# Values estimated by a neural network for possibly hypothetical materials (not simulated directly)

With ML-DFT-r2SCAN, we obtain for NaDyO2 [R-3m] (remark: without LO-TO splitting) a highest-frequency Γ mode without LO–TO splitting of 491 cm⁻¹.

With ML-DFT-r2SCAN, we obtain for EuCdAs5O10 [P21/c] (remark: without LO-TO splitting) a highest-frequency Γ mode without LO–TO splitting of 839 cm⁻¹.

With ML-r²SCAN+U, we obtain for Na2Ni(SeO4)2·2H2O [P-1] (remark: without LO-TO splitting) a highest-frequency Γ mode without LO–TO splitting of 3501 cm⁻¹.

Calculations on CuAuCrO5 [P21/m] with ML-r²SCAN+U (remark: without LO-TO splitting) yield a highest-frequency Γ mode without LO–TO splitting of 908 cm⁻¹.

With ML-DFT-r2SCAN, we obtain for Na3Ba3AlP4 [P63mc] (remark: without LO-TO splitting) a highest-frequency Γ mode without LO–TO splitting of 374 cm⁻¹.

Calculations on ScGeO3 [P-31m] with ML-DFT-HSE06 (remark: without LO-TO splitting) yield a highest-frequency Γ mode without LO–TO splitting of 769 cm⁻¹.

With ML-DFT-r2SCAN, we obtain for SrSiN2 [I-42d] (remark: without LO-TO splitting) a highest-frequency Γ mode without LO–TO splitting of 947 cm⁻¹.

With ML-DFT-r2SCAN, we obtain for Am6TeO12 [Fmmm] (remark: without LO-TO splitting) a highest-frequency Γ mode without LO–TO splitting of 622 cm⁻¹.

Calculations on Sr2Co2Se2Cl2O7 [P-1] with ML-r²SCAN+U (remark: without LO-TO splitting) yield a highest-frequency Γ mode without LO–TO splitting of 831 cm⁻¹.

Calculations on Sr3Ca3B4O12 [Pna21] with ML-DFT-r2SCAN (remark: without LO-TO splitting) yield a highest-frequency Γ mode without LO–TO splitting of 1377 cm⁻¹.

With ML-DFT-r2SCAN, we obtain for La3Ti3Ag3W2O18 [P4/nmm] (remark: without LO-TO splitting) a highest-frequency Γ mode without LO–TO splitting of 920 cm⁻¹.

Calculations on wurtz-stannite Li2CdSiS4 with ML-r²SCAN+rVV10 (remark: without LO-TO splitting) yield a highest-frequency Γ mode without LO–TO splitting of 543 cm⁻¹.

With ML-r²SCANh, we obtain for Zr2TiNi4Sb4 [I-42m] (remark: without LO-TO splitting) a highest-frequency Γ mode without LO–TO splitting of 266 cm⁻¹.

With ML-r²SCAN+U, we obtain for MnSeO3 [C2/c] (remark: without LO-TO splitting) a highest-frequency Γ mode without LO–TO splitting of 830 cm⁻¹.

Calculations on Ca8Ag3Ge2N5 [P1] with ML-DFT-r2SCAN (remark: without LO-TO splitting) yield a highest-frequency Γ mode without LO–TO splitting of 625 cm⁻¹.

With ML-DFT-r2SCAN, we obtain for Mg5I2O12 [P1] (remark: without LO-TO splitting) a highest-frequency Γ mode without LO–TO splitting of 791 cm⁻¹.

Calculations on AuInSe2 [P42/m] with ML-r²SCAN+rVV10 (remark: without LO-TO splitting) yield a highest-frequency Γ mode without LO–TO splitting of 253 cm⁻¹.

Calculations on TlTaO3 [P41212] with ML-DFT-r2SCAN (remark: without LO-TO splitting) yield a highest-frequency Γ mode without LO–TO splitting of 889 cm⁻¹.

Calculations on Ga2Al2Sb2O9 [Pbam] with ML-DFT-r2SCAN (remark: without LO-TO splitting) yield a highest-frequency Γ mode without LO–TO splitting of 914 cm⁻¹.

Calculations on Tl2CuTaSe4 [Fddd] with ML-r²SCAN+rVV10 (remark: without LO-TO splitting) yield a highest-frequency Γ mode without LO–TO splitting of 289 cm⁻¹.

With ML-DFT-r2SCAN, we obtain for ScAuGe [P-62m] (remark: without LO-TO splitting) a highest-frequency Γ mode without LO–TO splitting of 243 cm⁻¹.

Calculations on CaInON [P4/mmm] with ML-DFT-r2SCAN (remark: without LO-TO splitting) yield a highest-frequency Γ mode without LO–TO splitting of 507 cm⁻¹.

Calculations on Cd3Fe8GaS16 [Pm] with ML-r²SCAN+U (remark: without LO-TO splitting) yield a highest-frequency Γ mode without LO–TO splitting of 396 cm⁻¹.

With ML-r²SCANh, we obtain for Be6Sn4Te7O7 [Imma] (remark: without LO-TO splitting) a highest-frequency Γ mode without LO–TO splitting of 1098 cm⁻¹.